tetragonal Sb5Ge3 (I4/mcm) by ML-r²SCAN → free-carrier plasma energy without interband screening 4.6 eV
Ho2RhIn8 (P4/mmm) by ML-r²SCAN → free-carrier plasma energy without interband screening 4.9 eV
Y6Pt2Zn (Immm) by ML-r²SCAN → free-carrier plasma energy without interband screening 1.7 eV
tetragonal Os24Cu16Lu3Y2 (I4/mmm) by ML-r²SCAN → free-carrier plasma energy without interband screening 3.1 eV
cubic Zn2AgSr5 (Pm-3m) by ML-r²SCAN → free-carrier plasma energy without interband screening 2.6 eV
Sr2IrCu3Sb4 (P-4m2) by ML-r²SCAN → free-carrier plasma energy without interband screening 4.3 eV
tetragonal Fe11Sb10Ru11 (I422) by ML-r²SCAN → free-carrier plasma energy without interband screening 2.2 eV
tetragonal CoIn2PdSr (I4mm) by ML-r²SCAN → free-carrier plasma energy without interband screening 3.6 eV
rhombohedral AuNi2Cu8Zn (R32) by ML-r²SCAN → free-carrier plasma energy without interband screening 5.9 eV
orthorhombic GaSn2Ca (Cmcm) by ML-r²SCAN → free-carrier plasma energy without interband screening 5.7 eV
orthorhombic Ga4Cu4HfSc2 (Immm) by ML-r²SCAN → free-carrier plasma energy without interband screening 3.9 eV
monoclinic Mn8Ta3Ti (C2/m) by ML-r²SCAN → free-carrier plasma energy without interband screening 2.0 eV